Surrogate-model predictions

Fm-3m LiBr(100) on Fm-3m Cs2TeBr6(111) was studied in ML-r2SCAN+rVV10, where its W_sep equals 0.2 J/m^2.
Within ML-r2SCAN+rVV10, Pt3Si(11-1)/strontium(0001) is found to have a W_sep of 3 J/m^2.
Within ML-r2SCAN+rVV10, nickel disilicide (111)/CsS(010) (remark: this method failed a lab check: work of separation) is found to have a W_sep of 0.7 J/m^2.
Mo3Te4(10-11)/yttrium tetraboride (001) was studied in ML-r2SCAN+rVV10, where its W_sep equals 2 J/m^2.
Within ML-r2SCAN+rVV10, YPd3(111)/tungsten mononitride (10-10) is found to have a W_sep of 2 J/m^2.
a magnesium(0001)/C-ended antiperovskite-type Ti3AlC(111) stack was studied in ML-r2SCAN+rVV10 (remark: this method has passed no lab check, and failed one on pairs that react), where its W_sep equals 2.5 J/m^2.
P213 PdGa(100) on P63mc CdS(11-20) was studied in ML-r2SCAN+rVV10 (remark: this method failed a lab check: work of separation), where its W_sep equals 1.2 J/m^2.
Within ML-r2SCAN+rVV10, tetraindium triselenide (010)/magnesium silicon arsenide (001) is found to have a W_sep of 0.5 J/m^2.
Within ML-r2SCAN+rVV10, YPt3(110)/Ta2AlC(0001) is found to have a W_sep of 5.5 J/m^2.
Within ML-r2SCAN+rVV10, Cmcm CrB(111) on P-6m2 WN(10-10) is found to have a W_sep of 2.3 J/m^2.
Pm-3m VTc(111) on Im-3m Li(110) was studied in ML-r2SCAN+rVV10, where its W_sep equals 2.4 J/m^2.
Within ML-r2SCAN+rVV10, silver(110)/tantalum(100) is found to have a W_sep of 3.2 J/m^2.